Machine-learning estimates for real and hypothetical materials (not calculations).

compound	symmetry	method	result
Rb₅ErBr₈	C2/m	ML-HSE06	electronic contribution to the dielectric constant 2.57
KBiZnTe₃	Cm	ML-r²SCAN+rVV10 and HSE06	electronic contribution to the dielectric constant 9.4
NiHf(PO₄)₂	C2/m	ML-r2SCAN	electronic contribution to the dielectric constant 3.20
SrMo₂O₄(PO₄)₂	P2₁/c	ML-r2SCAN	optical dielectric constant calculated with r2SCAN 3.40
Ba2Bi2O5	P21	ML-r²SCANh	electronic contribution to the dielectric constant 4.18
Ga₂CrS₄	P1̄	ML-r2SCAN	optical dielectric constant calculated with r2SCAN 6.87
CdSiWO₆	P3̄1c	ML-HSE06	electronic contribution to the dielectric constant 4.18
Ac₄Ti₃O₁₂	P6₃	ML-r2SCAN	optical dielectric constant calculated with r2SCAN 4.87
Bi12MoO20	I23	ML-r2SCAN	electronic contribution to the dielectric constant 6.24
Sr₂MgWO₆	P2₁/c	ML-HSE06	electronic contribution to the dielectric constant 3.87
Ag2ZrTeO6	R-3	ML-r2SCAN	electronic contribution to the dielectric constant 4.86
NaSbS₂	Pnma	ML-r²SCAN and r²SCAN+rVV10	electronic contribution to the dielectric constant 6.65
Ba₄Sn₃O₁₀	Cmce	ML-r²SCAN and HSE06	electronic contribution to the dielectric constant 3.69
GaCl2	Pnna	ML-HSE06	electronic contribution to the dielectric constant 3.34
Ca₄As₂S	P2₁3	ML-r²SCAN+rVV10 and HSE06	electronic contribution to the dielectric constant 7.05
LaOF	Pnma	ML-HSE06	electronic contribution to the dielectric constant 3.35
Sn₄CaO₅	P1̄	ML-r2SCAN	electronic contribution to the dielectric constant 5.99
P₂Te₄O₁₃	P2₁/c	ML-r²SCAN and r²SCAN+rVV10	electronic contribution to the dielectric constant 3.97
NaEuCl₃	R3c	ML-r2SCAN	optical dielectric constant calculated with r2SCAN 2.99
La₂MgSiO₆	R3̄	ML-HSE06	electronic contribution to the dielectric constant 4.06
FeAl₂SnO₆	P1	ML-PBEsol+U, on the structure from r²SCAN+U	electronic contribution to the dielectric constant 3.97
ZnPbO3	R3c	ML-HSE06, on the structure from r²SCANh	electronic contribution to the relative permittivity at the HSE06 level 5.67
MnW₂O₇	P2₁	ML-HSE06	electronic contribution to the dielectric constant 4.53
RbMg₄As₃	P4/mmm	ML-r²SCANh	electronic contribution to the dielectric constant 6.30
GaNbO₄	I4₁md	ML-r2SCAN	electronic contribution to the dielectric constant 5.20
TiGaSb₉S₆O₁₀	Pm	ML-HSE06	electronic contribution to the dielectric constant 6.58
LaCO	C2/m	ML-r2SCAN	optical dielectric constant calculated with r2SCAN 4.21
Zn₂NiTeO₆	C2/c	ML-HSE06	electronic contribution to the dielectric constant 3.82
Mn₂VF₆	P4₂/mnm	ML-r²SCAN+U and HSE06	electronic contribution to the dielectric constant 2.32
YNbO4	C222	ML-r²SCANh	electronic contribution to the dielectric constant 4.00
La₂Zr₄O₁₁	P2₁	ML-HSE06, on the structure from HSEsol	electronic contribution to the relative permittivity at the HSE06 level 4.26
NaGeAsPO₇	P2₁/c	ML-HSE06, on the structure from r²SCAN	electronic contribution to the relative permittivity at the HSE06 level 2.79